{"formula": "orthorhombic PdCaP2O7", "sg": "Imma, #74", "case": "holmium at the calcium position (Ho_Ca), under the most favorable growth conditions for the defect", "xc": "ML-r2SCAN with HSE06 band edges", "remark": "further charges may be stable", "formation energy with Fermi level at valence band top (charge -1) [eV]": 4.56}
{"formula": "rhombohedral Zr7Sr2O16", "sg": "R-3, #148", "case": "lithium at the strontium position (Li_Sr), under the most favorable growth conditions for the defect", "xc": "ML-r2SCAN with HSE06 band edges", "remark": "further charges may be stable", "formation energy with Fermi level at valence band top (charge -1) [eV]": 3.10}
{"formula": "SrO", "sg": "Fm-3m", "case": "interstitial H, in the growth that favours it most", "xc": "ML-r2SCAN with HSE06 band edges", "remark": "further charges may be stable", "formation energy with Fermi level at valence band top (charge -1) [eV]": 5.48}
{"formula": "trigonal La3Ge3B7C2O17", "sg": "P3_1, #144", "case": "boron-on-germanium antisite defect (B_Ge), under the most favorable growth conditions for the defect", "xc": "ML-r2SCAN with HSE06 band edges", "remark": "further charges may be stable", "formation energy with Fermi level at valence band top (charge -1) [eV]": 3.02}
{"formula": "monoclinic Al2Sr3P4", "sg": "C2/c, #15", "case": "interstitial hydrogen atom (H_i), under the most favorable growth conditions for the defect", "xc": "ML-r2SCAN with HSE06 band edges", "remark": "further charges may be stable", "formation energy with Fermi level at valence band top (charge -1) [eV]": 2.35}
{"formula": "orthorhombic GeSe", "sg": "Pnma, #62", "case": "interstitial hydrogen atom (H_i), under the most favorable growth conditions for the defect", "xc": "ML-r2SCAN+rVV10 with HSE06 band edges", "remark": "further charges may be stable", "formation energy with Fermi level at valence band top (charge -1) [eV]": 2.53}
{"formula": "orthorhombic P", "sg": "Cmce, #64", "case": "substitutional nitrogen (N_P), under the most favorable growth conditions for the defect", "xc": "ML-r2SCAN+rVV10 with HSE06 band edges", "remark": "further charges may be stable", "formation energy with Fermi level at valence band top (charge -1) [eV]": 2.48}
{"formula": "monoclinic CuYTeO", "sg": "P2_1/c, #14", "case": "copper monovacancy (V_Cu), under the most favorable growth conditions for the defect", "xc": "ML-r2SCAN with HSE06 band edges", "remark": "further charges may be stable", "formation energy with Fermi level at valence band top (charge -1) [eV]": 0.43}